Surrogate-model predictions.

We ran ML-r2SCAN on MgTaCu2Ge2S4O3 [#160] and found that its Pugh ratio (K/G) is 2.24.
We ran ML-r2SCAN on Cu2AuAl2 [#12] and found that its Pugh ratio (K/G) is 2.84.
We ran ML-r2SCAN on Y2IrSn [#11] and found that its Pugh ratio (K/G) is 2.55.
When Ca2MnAlPO3 [P4/nmm] is calculated with ML-r2SCAN, the Pugh ratio (K/G) is 1.66.
When Li15Ca2Cu3PdS3O9 [#1] is calculated with ML-r2SCAN, the Pugh ratio (K/G) is 1.78.
We ran ML-r2SCAN on Rh2ZrPd [#63] and found that its Pugh ratio (K/G) is 2.49.
We ran ML-r2SCAN on Ni8SiCd2 [#12] and found that its Pugh ratio (K/G) is 2.85.
We ran ML-r2SCAN on Ho2In3Si2 [C2/m] and found that its Pugh ratio (K/G) is 1.60.